ML estimates (not first-principles results)

Compound & Space group & Case & Theory & Remark & Defect formation energy at mid-gap under the most favorable growth conditions [eV] \\
\hline
Lu3ScSe6 & No. 146 & calcium at the lutetium position (CaLu) & an ML model of the study of a defect (r²SCAN, against HSE06's band edges) & further charges may be stable & -0.1 \\